Estimates for ideal, clean interfaces

| formula | theory | remark | W_sep [J/m²] |
|---|---|---|---|
| AgMg(110) on TiAl-ended Ti3AlN(111) (antiperovskite structure) | estimated r2SCAN+rVV10 | this method has passed no lab check, and failed one on pairs that react | 2.6 |
| SrSe(100) on top of KCl(100) | estimated r2SCAN+rVV10 | - | 0.6 |
| P63/mmc Ho(10-10) on Pm-3m YZn(110) | estimated r2SCAN+rVV10 | - | 2.2 |
| R-3m Ba2NF(10-14) on F-43m BN(100) | estimated r2SCAN+rVV10 | - | 2.3 |